Rough figures, taken from calculations and perturbed at random.

At the approximate r2SCAN+rVV10 with HSE06 band edges level, the conduction band step from HfS2 to Mo0.75W0.25Te2 for a vertical MoxW1−xTe2 (x = 0.75)/HfS2 heterostructure of monolayers (remark: unreliable, as it has next to no gap) is 1.5 eV.
If you need the impurity energy at the interface relative to the Si interior for In in place of Ge or Si at the interface of Si0.5Ge0.5 on Si(111) (1.95×10¹⁴ per cm²) (remark: the alloy is an ordered stand-in), approximate r2SCAN gives about -0.34 eV.
Approximate HSE06 puts the binding energy of the complex (positive if bound) for neutral pair from neutral constituents for a C-for-As substitution complexed with interstitial Li in zinc-blende AsGa (No. 216) at 1.8 eV.
At the approximate r2SCAN (Ansatz, on VASP's structure) level, the dopant segregation energy referenced to the bulk for the Si0.5Ge0.5/amorphous Ti0.50(Si,Ge)0.50 interface (sample 3) with Ga in place of Si at site 1 of layer 3 (neighboring atoms: 2 Ge and 2 Si) is about -0.4 eV.
Based on approximate r2SCAN, the binding energy of the complex (positive if bound) for O_S⁰ + P_S⁻ -> (O_S–P_S)⁻ for an O-for-S substitution complexed with a P-for-S substitution in molybdenite (MoS2) (No. 194) is estimated at about -0.05 eV.
If you need the migration barrier height along [0 0 1] for Mg migration by the vacancy mechanism in HfO2 (P21/c, monoclinic, on Hf's site, paired with a vacancy of Hf, charge -6) (remark: The guest and the vacancy have formal charges of one sign, so they may repel, and be kept together only by the definition), approximate r2SCAN gives about 2.25 eV.
Result for As for Si in plane 5 (site 1, with 4 Si as neighbours) at a contact of amorphous Ti0.50Si0.50 on Si, wide sample 1, approximate r2SCAN (VASP, unrelaxed) level, dopant segregation energy referenced to the bulk: about -0.43 eV.
The binding energy of the complex (positive if bound) for Y_Zr⁻ + V_O²⁻ -> (Y_Zr–V_O)³⁻ for an Y-for-Zr substitution complexed with an O monovacancy in HfO4Zr (No. 7, an ordered alloy), according to approximate PBE0, is 0.06 eV.
Question: For monoclinic MoO2(10-1) on rutile CoF2(101) (remark: this method failed a lab check: a barrier's change between two metals on one substrate), what is the EF − Ev at the interface in approximate r2SCAN+rVV10 with HSE06 band edges? Answer: about 2.2 eV.
For a vertical GaS/GeSe heterostructure of monolayers (remark: this method failed a lab check: barrier for holes), the approximate r2SCAN+rVV10 with HSE06 band edges valence band step from GaS to GeSe is about 2.2 eV.
The value we adopt for the approximate r2SCAN with HSE06 band edges Ec − EF at the interface of a Ta2Se/Si(100) Schottky junction (remark: this method failed its lab check) is about 0.13 eV.
Property: valence band step from In0.5Ga0.5As to In0.5Al0.5As; system: the interface of In0.5Al0.5As on In0.5Ga0.5As(001); approximate r2SCAN value: about -0.12 eV.
Method: approximate PBE0; property: binding energy of the complex (positive if bound) for F_O⁺ + V_Si⁻ -> (F_O–V_Si)⁰; structure: a F-for-O substitution complexed with a Si monovacancy in α-quartz O2Si; value: 4.95 eV.
For V_In-mediated Be_In diffusion in bixbyite In2O3 (4- charge state) (remark: The guest and the vacancy have formal charges of one sign, so they may repel, and be kept together only by the definition), the approximate HSE06 energy of the highest-lying transition state in which the impurity atom moves is 0.92 eV.
For Pb in place of Ge or Si at the interface of Si on Si0.75Ge0.25(001) (1.66×10¹⁴ per cm²) (remark: the alloy is an ordered stand-in), approximate r2SCAN gives the band offset shift (Si − Si0.75Ge0.25) as -0.01 eV.
[approximate r2SCAN with HSE06 band edges] The Ec − EF at the interface for a Cr3Si/3C-SiC(100) Schottky junction (remark: this method failed its lab check) is about -0.50 eV.
The approximate HSE06 value of the ΔE vs. main interface site (Ge site, Ge interior) for the Ge/Si(110) heterojunction with Tl on an interfacial Ge or Si site (1.59×10¹⁴ per cm²) is -0.05 eV.
